Machine-learning estimates for possibly hypothetical materials.

[ML-DFT (r2SCAN)] CaB2C2 (I4/mcm) (remark: without LO-TO splitting): highest-frequency Γ mode without LO–TO splitting = 1263 cm^-1
[ML-DFT (r2SCAN)] oxygen in tantalum at 750 K: grain boundary segregation free energy = -1.3 eV
[ML-r²SCAN+rVV10 with HSE06 band edges] cubic PrN(100)/rhombohedral Ba₃Nb₂O₈(01-12) heterojunction (remark: 4f levels left out): Ev(PrN) - Ev(Ba₃Nb₂O₈) = 3.9 eV
[ML-r²SCAN+rVV10] GaH₂MoO₄ (Pmn2₁): compression modulus = 142 GPa